A fitted model's guesses for materials that may not exist:

Q: What does ML-r2SCAN give for BiBCr2S6 (P21/m)?
A: The highest phonon frequency is 819 cm-1.

Task: estimate the ML-r2SCAN result for La2Pd3C (Fmmm).
Answer: rms Fermi velocity 3.24 ×10⁵ m/s